A fitted model's guesses (not calculations)

tetragonal CrO3 (chromium oxide) (I-42d, #122); ML-DFT (r2SCAN); electronic contribution to the dielectric constant from r2SCAN: 3.7
orthorhombic Ba2ZnS5 (barium zinc sulfide) (Pnma, #62); ML-r²SCAN and r²SCAN+rVV10; high-frequency dielectric constant: 5.1
rhombohedral ScAl2CON (R-3m, #166); ML-hybrid DFT (HSE06); high-frequency dielectric constant: 6.1
rhombohedral Ba3CaPdO6 (barium calcium palladium oxide) (R-3c, #167); ML-hybrid DFT (HSE06); high-frequency dielectric constant: 4.4
monoclinic LaSe2 (lanthanum selenide) (P21/c, #14); ML-r²SCAN and r²SCAN+rVV10; high-frequency dielectric constant: 12
tetragonal Na4Li2Pd3Se4S2 (P-4, #81); ML-hybrid DFT (HSE06); high-frequency dielectric constant: 6.2
half-Heusler LiBeAs; ML-DFT (r2SCAN); high-frequency dielectric constant: 8
monoclinic Na2Cd3AgSe6O18 (C2/c, #15); ML-hybrid DFT (HSE06); high-frequency dielectric constant: 3.3
tetragonal ordered ZnTe0.5Se0.5 (I-42d, #122); ML-hybrid DFT (HSE06); high-frequency dielectric constant: 6.8
HgCdTeS (P-1); ML-hybrid DFT (HSE06); high-frequency dielectric constant: 7.7
trigonal Nd2GeCl2 (P-3m1, #164); ML-r²SCAN and r²SCAN+rVV10; high-frequency dielectric constant: 11
Zn2Ta3O5N3 (P63); ML-DFT (r2SCAN); electronic contribution to the dielectric constant from r2SCAN: 6.1